- SiTe₂(0001)/Sb₂Se₃(100) interface: ML-r2SCAN+rVV10 interfacial dipole 0.10 eV